Estimated by a model fitted to DFT

When Im-3m W(111) on Cmc21 WP2(010) is calculated with surrogate r2SCAN+rVV10, the work of separation is 3.71 J m⁻².
We ran surrogate r2SCAN+rVV10 on a C15 MgCu2(111)/pyrite-type PdAs2(111) junction and found that its work of separation is 2.6 J m⁻².
We ran surrogate r2SCAN+rVV10 on Pm-3m CoGa(110) on Pnma CsPbBr3(010) (remark: this method failed a lab check: work of separation) and found that its work of separation is 0.62 J m⁻².
We ran surrogate r2SCAN+rVV10 on a cubic AlAs(111)A/scheelite-type SrZnF4(112) junction and found that its work of separation is 1.24 J m⁻².
When Ca(111) on top of ThO2(110) is calculated with surrogate r2SCAN+rVV10 (remark: this method failed a lab check: a work of adhesion's change between two substrates), the work of separation is 1.04 J m⁻².
When a hexagonal Cd(0001)/SnSe(100) (Pnma) junction is calculated with surrogate r2SCAN+rVV10 (remark: this method failed a lab check: work of separation), the work of separation is 0.53 J m⁻².
We ran surrogate r2SCAN+rVV10 on an orthorhombic Ti6Ge5(010)/tetragonal ZnGeP2(110) junction (remark: this method failed a lab check: work of separation) and found that its work of separation is 1.79 J m⁻².
When a hexagonal Cd(10-11)/tetragonal ZrSiS(001) junction is calculated with surrogate r2SCAN+rVV10, the work of separation is 0.69 J m⁻².